Estimates, from a fitted model

Columns: ML-estimated Debye θ [K]; ML-estimated thermal conductivity κ [W m⁻¹ K⁻¹]; ML-estimated formation enthalpy [eV per atom]
CuMn2Ca2As2O2 = 281, 2.37, -1.55
Ir0.8645Pr0.0455Se2 = 251, 3.37, -0.46
GdZn19.98Co2Ru0.02 = 331, 24.0, -0.18
Sm7Ru3 = 183, 2.38, -0.29
La5CuPb3 = 155, 1.28, -0.66
Ba2Sm2Mo3Cl4O10 = 276, 1.66, -2.71
Co4PrSb12 = 297, 3.44, -0.27
Rh2CdNb = 305, 29.2, -0.40
Nb4Fe2Se8 = 258, 2.01, -0.87
EuIn7Pt2 = 186, 19.3, -0.54
C2K = 236, 10.0, 0.05
Fe0.15Ru0.85 = 513, 55, 0.03
Co5La3O12 = 434, 4.27, -2.27
GaZn2CsSe4 = 198, 1.18, -1.00
hexagonal ZnSrSi [P6_3/mmc] = 338, 3.96, -0.45
Tb0.96Gd0.04 = 172, 6.8, -0.07
mercurous hydride (HgH) = 113, 9.6, 0.18
TbRbSiS4 = 228, 1.16, -1.67
LaNi2P1.43Ge0.57 = 391, 13.2, -0.94
tetragonal Re2Zr3Ge3 [I4/mcm] = 359, 9.5, -0.71
SrSi2P2 = 419, 6.6, -0.66
ErFe1.8As1.25N0.75 = 288, 3.95, -0.79
cubic Mo3Ti [Pm-3m] = 417, 82, -0.13
Hf0.1Zr0.9As1.58Se0.39 = 347, 4.15, -1.08